Within ML-DFT (r2SCAN), NaFr₂AsF₆ [Fm3̄m, #225] is found to have a me* (DOS) of 5 m_e. ThZnF₅ [C2/c, #15] was studied in ML-r2SCAN+U, where its me* (DOS) equals 2.4 m_e. Within ML-r2SCAN+rVV10, SnSrS₂ [Pmc2₁, #26] is found to have a me* (DOS) of 0.5 m_e. Within ML-r2SCAN+rVV10, CsRbLaP7N3 [Fmmm] is found to have a me* (DOS) of 2.1 m_e. ZrAlLaO₅ [C2/c, #15] was studied in ML-DFT (r2SCAN), where its me* (DOS) equals 1.7 m_e. PaK₃Se₄ [Cmmm, #65] was studied in ML-r2SCAN+rVV10, where its me* (DOS) equals 14 m_e. AlAgTl₂F₆ [Fm3̄m, #225] was studied in ML-DFT (r2SCAN), where its me* (DOS) equals 1.0 m_e. Within ML-DFT (r2SCAN), PbHf₃O₈ [P4̄3m, #215] is found to have a me* (DOS) of 0.9 m_e.